Approximate values from a learned model for possibly hypothetical materials

C9H14N3O10S3Y (space group P-1) | ML-r2SCAN+rVV10 shifted to the HSE06 gap | static electronic birefringence: 0.262
K3CeY2Se6 (space group C2/m, monoclinic) | ML-r2SCAN+rVV10 shifted to the HSE06 gap | static electronic birefringence: 0.090
BeAlCuCl6 (space group P21/m, monoclinic) | ML-r2SCAN shifted to the HSE06 gap | static electronic birefringence: 0.034
Rb2YP2S7 (space group C2, monoclinic) | ML-r2SCAN+rVV10 shifted to the HSE06 gap | static electronic birefringence: 0.111
Ba4NiO5 (space group P4/nmm, tetragonal) | ML-r2SCAN+U shifted to the HSE06 gap | static electronic birefringence: 0.027
Tl3Cd3Cl2F7 (space group P2/c, monoclinic) | ML-r2SCAN+rVV10 shifted to the HSE06 gap | static electronic birefringence: 0.041
Ni16TiSi15O48 (space group P1, triclinic) | ML-r2SCAN+U shifted to the HSE06 gap | static electronic birefringence: 0.0215
InAl2Cl7 (space group C2, monoclinic) | ML-r2SCAN shifted to the HSE06 gap | static electronic birefringence: 0.0216
Na4Au6S5 (space group P-62c) | ML-r2SCAN+rVV10 shifted to the HSE06 gap | static electronic birefringence: 0.180
KNpO4 (space group P21/c, monoclinic) | ML-r2SCAN+U shifted to the HSE06 gap | static electronic birefringence: 0.104
CsSrSb (space group P4/nmm) | ML-r2SCAN+rVV10 shifted to the HSE06 gap | static electronic birefringence: 0.0208
K2YScTe4 (space group P2/m, monoclinic) | ML-r2SCAN+rVV10 shifted to the HSE06 gap | static electronic birefringence: 0.216
Sr8As5H (space group I-4) | ML-r2SCAN+rVV10 shifted to the HSE06 gap | static electronic birefringence: 0.065
CsRb2I3 (space group P-3m1, trigonal) | ML-r2SCAN shifted to the HSE06 gap + SOC | static electronic birefringence: 0.0025
TlAg2RhF6 (space group R-3) | ML-r2SCAN shifted to the HSE06 gap | static electronic birefringence: 0.0231
CaSbO2Br (space group Cmcm) | ML-r2SCAN shifted to the HSE06 gap | static electronic birefringence: 0.096
Ba2LaInC2S8 (space group P212121) | ML-r2SCAN+rVV10 shifted to the HSE06 gap | static electronic birefringence: 0.125
P10H10Br2Cu2N2 (space group P-1, triclinic) | ML-r2SCAN+rVV10 shifted to the HSE06 gap | static electronic birefringence: 0.182
CaTi(BO3)2 (space group R-3, rhombohedral) | ML-r2SCAN shifted to the HSE06 gap | static electronic birefringence: 0.116
PdAlGeIrTe2 (space group P21/c, monoclinic) | ML-r2SCAN shifted to the HSE06 gap + SOC | static electronic birefringence: 0.46
AcRhF7 (space group P21, monoclinic) | ML-r2SCAN shifted to the HSE06 gap | static electronic birefringence: 0.067
LaSm4YS9 (space group P212121, orthorhombic) | ML-r2SCAN+rVV10 shifted to the HSE06 gap | static electronic birefringence: 0.028
AgIBr (space group P-1, triclinic) | ML-r2SCAN+rVV10 shifted to the HSE06 gap | static electronic birefringence: 1.79
K2LaAlSe4 (space group R3) | ML-r2SCAN+rVV10 shifted to the HSE06 gap | static electronic birefringence: 0.068